I4/mmm Sr4P2O(001) on F-43m GaAs(110); ML-r2SCAN+rVV10 with HSE06 band edges; valence-band edge of the film above that of the substrate -0.21 eV
TiO<sub>2</sub>(100) (P4<sub>2</sub>/mnm)/monoclinic AlGa<sub>3</sub>N<sub>4</sub>(010) [wurtzite (11-20)] junction; ML-r2SCAN+rVV10 with HSE06 band edges; valence-band edge of the film above that of the substrate -0.86 eV
P42/mnm SnO2(110) on Pnma Sb2Se3(100); ML-r2SCAN+rVV10 with HSE06 band edges; valence-band edge of the film above that of the substrate -2.67 eV
tetragonal PtS(100)/tetragonal GeO<sub>2</sub>(110) junction, coincidence cell 3; ML-r2SCAN+rVV10 with HSE06 band edges; valence-band edge of the film above that of the substrate 2.91 eV
cubic BeSe(110)/polar orthorhombic ZrO<sub>2</sub>(110) junction; ML-r2SCAN+rVV10 with HSE06 band edges; valence-band edge of the film above that of the substrate 3.01 eV
cubic MgRh<sub>2</sub>O<sub>4</sub>(111)/cubic SrTe(100) junction; ML-r2SCAN+rVV10 with HSE06 band edges; valence-band edge of the film above that of the substrate -1.17 eV
Fm-3m PbS(110) on C2/m AlNbO4(110); ML-r2SCAN+rVV10 with HSE06 band edges; valence-band edge of the film above that of the substrate 3.19 eV
monoclinic AlGa<sub>3</sub>N<sub>4</sub>(010) [wurtzite (11-20)]/tetragonal ZnSnP<sub>2</sub>(110) junction; ML-r2SCAN+rVV10 with HSE06 band edges; valence-band edge of the film above that of the substrate -1.36 eV
Fd-3m Si(100) on P-3m1 MgBr2(0001); ML-r2SCAN+rVV10 with HSE06 band edges; valence-band edge of the film above that of the substrate 2.96 eV
orthorhombic CdP<sub>2</sub>(100)/cubic MgS(100) junction; ML-r2SCAN+rVV10 with HSE06 band edges; valence-band edge of the film above that of the substrate 1.30 eV
tetragonal WO<sub>3</sub>(001)/monoclinic Ta<sub>2</sub>O<sub>5</sub>(100) junction; ML-r2SCAN+rVV10 with HSE06 band edges; valence-band edge of the film above that of the substrate -0.71 eV
hexagonal MoTe<sub>2</sub>(0001)/cubic Ar(111) junction; ML-r2SCAN+rVV10 with HSE06 band edges; valence-band edge of the film above that of the substrate 5.89 eV